Surrogate-model predictions

1. monoclinic hafnium dioxide, barium–strontium complex (BaHf–SrHf): ML-estimated HSE06 (remark: shallow levels aren't counted) (4−/2−) CTL above the VBM 2.27 eV
2. rutile GeO2 (P42/mnm), Ga on Ge's site next to Zr on Ge's site: ML-estimated HSE06 complex binding energy ((Ga_{Ge}–Zr_{Ge})′ formed from Ga_{Ge}′ + Zr_{Ge}×, isolated defects minus complex) 0.04 eV
3. monoclinic gallia, titanium–chromium complex (Ti_{Ga}–Crᵢ): ML-estimated HSE06 complex binding energy (neutral defects, isolated defects minus complex) 0.12 eV
4. monoclinic zirconium oxide (P2₁/c), silver–manganese complex (Ag_{Zr}–Mnᵢ): surrogate HSE06 complex binding energy ((Ag_{Zr}–Mnᵢ)••• formed from Ag_{Zr}′ + Mnᵢ••••, isolated defects minus complex) 1.7 eV
5. TiO2 (P42/mnm), P migration by the interstitial mechanism, rutile, charge +3: surrogate HSE06 migration barrier 1.3 eV
6. aluminium arsenide, molybdenum–sodium complex (MoAl–NaAl): ML-estimated HSE06 complex binding energy (Fermi energy at the conduction band edge, isolated defects minus complex) -0.08 eV
7. HfZrO4 (Pc), interstitial H next to interstitial K, an ordered alloy: ML-estimated HSE06 complex binding energy (Fermi energy at the conduction band edge, isolated defects minus complex) 0.09 eV
8. gallium(III) nitride, vacancy–lithium complex (v_{Ga}–Liᵢ): surrogate HSE06 complex binding energy ((v_{Ga}–Liᵢ)• formed from v_{Ga}× + Liᵢ•, isolated defects minus complex) 1.09 eV
9. rutile stannic oxide, interstitial vanadium diffusion, 2+ charge state: ML-predicted r2SCAN migration barrier 0.93 eV
10. elemental silicon, complex of a cobalt interstitial and a vanadium interstitial: ML-predicted HSE06 complex binding energy (neutral defects, isolated defects minus complex) 0.93 eV
11. C (Fd-3m), N on C's site next to vanadium (V, which isn't a vacancy) on C's site: surrogate HSE06 complex binding energy ((N_{C}–vanadium_{C})′′ formed from N_{C}′ + vanadium_{C}′, isolated defects minus complex) 2.06 eV
12. 4H-carborundum, tin–fluorine complex (Sn_{C}–Fᵢ): ML-estimated HSE06 (remark: shallow levels aren't counted) (−/0) CTL above the VBM 1.37 eV
13. corundum (aluminium oxide), cadmium–copper complex (Cd_{Al}–Cuᵢ): ML-estimated HSE06 complex binding energy (neutral defects, isolated defects minus complex) 7.38 eV
14. quartz (silicon dioxide) (P3₂21), germanium–rhenium complex (GeSi–ReSi): ML-predicted HSE06 (remark: shallow levels aren't counted) (2−/−) CTL above the VBM 7.68 eV
15. cubic boron monoarsenide (F4̄3m), rhenium–silicon complex (ReB–SiAs): estimated HSE06 complex binding energy ((Re_{B}–Si_{As})× formed from Re_{B}• + Si_{As}′, isolated defects minus complex) 0.8 eV
16. zinc-blende GaAs (F-43m), I on As's site next to interstitial Li: ML-estimated HSE06 complex binding energy (neutral defects, isolated defects minus complex) 0.14 eV
17. hexagonal lanthanum(III) oxide (P3̄m1), tellurium–tellurium complex (TeO–TeO): ML-estimated HSE06 (remark: shallow levels aren't counted) (0/2+) CTL above the VBM 2.25 eV
18. antiferrodistortive strontium titanium oxide, germanium–germanium complex (GeSr–GeSr): estimated HSE06 complex binding energy (Fermi energy at mid-gap, isolated defects minus complex) 0.44 eV
19. CuAu-I ordered InGaAs₂ (P4̄m2), carbon–scandium complex (CAs–ScIn), ordered alloy phase: ML-predicted HSE06 complex binding energy (Fermi energy at the valence band edge, isolated defects minus complex) -0.01 eV
20. 2H-tungsten disulphide, strontium–titanium complex (SrW–TiW): ML-estimated HSE06 complex binding energy (Fermi energy at the conduction band edge, isolated defects minus complex) -1.35 eV
21. zinc-blende SiGe (F-43m), N on Si's site next to interstitial C, an ordered alloy: ML-HSE06 complex binding energy (Fermi energy at the valence band edge, isolated defects minus complex) 1.76 eV
22. bixbyite In2O3 (Ia-3), Re on In's site next to Zr on In's site: ML-predicted HSE06 complex binding energy ((Re_{In}–Zr_{In})•••• formed from Re_{In}••• + Zr_{In}•, isolated defects minus complex) -0.91 eV
23. InP (F-43m), Ru migration by the interstitial mechanism, zinc-blende, charge 0: surrogate HSE06 migration barrier 0.95 eV
24. gallium(III) phosphide, oxygen–beryllium complex (O_{P}–Beᵢ): estimated HSE06 (remark: shallow levels aren't counted) (−/+) CTL above the VBM 1.78 eV
25. rhombohedral LaAlO3 (R-3c), Sc on Al's site next to interstitial Na: ML-predicted HSE06 complex binding energy ((Sc_{Al}–Naᵢ)• formed from Sc_{Al}× + Naᵢ•, isolated defects minus complex) 0.09 eV
26. fluorite cerium(IV) oxide, calcium–cadmium complex (CaCe–CdCe): surrogate HSE06 (remark: shallow levels aren't counted) (−/0) CTL above the VBM 0.92 eV
27. HfSiO4 (I41/amd), Nb on Si's site next to Sn on Hf's site: ML-HSE06 (remark: shallow levels aren't counted) (3−/2−) CTL above the VBM 6.19 eV
28. wurtzite ZnO (P63mc), As on Zn's site next to C on Zn's site: estimated HSE06 complex binding energy ((As_{Zn}–C_{Zn})••• formed from As_{Zn}• + C_{Zn}••, isolated defects minus complex) 0.23 eV
29. zircon-type ZrSiO₄, Taᵢ diffusion, 2+ charge state: ML-estimated r2SCAN migration barrier 0.52 eV
30. boron nitride (F4̄3m), vacancy–potassium complex (v_{B}–Kᵢ): ML-estimated HSE06 (remark: shallow levels aren't counted) (0/+) CTL above the VBM 0.78 eV
31. zinc telluride, zinc-vacancy-assisted migration of zinc-site strontium, 2- charge state: surrogate r2SCAN migration barrier 1.67 eV
32. indium gallium zinc oxide (P2/m), lithium–scandium complex (LiGa–ScGa), ordered alloy phase: ML-predicted HSE06 complex binding energy (neutral defects, isolated defects minus complex) 0.15 eV